These calculated values have been blurred a little, so none is exact

| Crystal | Symmetry | System | Functional | Remark | Pair binding energy at total charge +2 [eV] |
|---|---|---|---|---|---|
| HfO2 | Pca21 | La on the Hf sublattice directly beside Si at a site normally held by Hf | approximate HSE06 | the host may rearrange around La_Hf–Si_Hf(+2); the host may rearrange around La_Hf(+1) | 0.74 |